Estimates from a network trained on simulations for real and hypothetical materials

1. YbVO4 (space group I41/a), at 300 K: ML-DFT-r2SCAN percentage contribution of four-phonon processes to the scattering of heat-carrying phonons 4.39
2. rubidium gold sulfide Rb5Au3S2 (space group Pbam), T = 300 K: ML-r2SCAN+rVV10 percentage contribution of four-phonon processes to the scattering of heat-carrying phonons 14.1
3. GdCrTeO6 (space group P-31c), T = 300 K: ML-r2SCAN+U percentage contribution of four-phonon processes to the scattering of heat-carrying phonons 3.68
4. silver zinc aluminum telluride AgZn2AlTe4 (space group I-42m), T = 300 K: ML-r2SCAN+rVV10 percentage contribution of four-phonon processes to the scattering of heat-carrying phonons 22.0
5. SrCu2SnSe2S2 (space group C2), T = 300 K: ML-r2SCAN+rVV10 percentage contribution of four-phonon processes to the scattering of heat-carrying phonons 14.7
6. Sr2H3Br (space group P-3m1), T = 300 K: ML-DFT-r2SCAN percentage contribution of four-phonon processes to the scattering of heat-carrying phonons 21.9
7. intermetallic Cs2AgBi (space group Cmcm), T = 300 K: ML-r2SCAN+rVV10 percentage contribution of four-phonon processes to the scattering of heat-carrying phonons 16.7
8. KGdTe2O8 (space group C2/m), T = 300 K: ML-DFT-r2SCAN percentage contribution of four-phonon processes to the scattering of heat-carrying phonons 20.2
9. Ga2SiTe (space group I-42d), T = 300 K: ML-r2SCAN+rVV10 percentage contribution of four-phonon processes to the scattering of heat-carrying phonons 10.3
10. beryllium cadmium sulfide BeCdS2 (space group I41/amd), T = 300 K: ML-DFT-r2SCAN percentage contribution of four-phonon processes to the scattering of heat-carrying phonons 11.3
11. Li2HgGeTe3S (space group Cm), at 300 K: ML-r2SCAN+rVV10 percentage contribution of four-phonon processes to the scattering of heat-carrying phonons 24.5
12. Ca11(CN2)2N6 (space group P42/mnm), T = 300 K: ML-DFT-r2SCAN percentage contribution of four-phonon processes to the scattering of heat-carrying phonons 25.8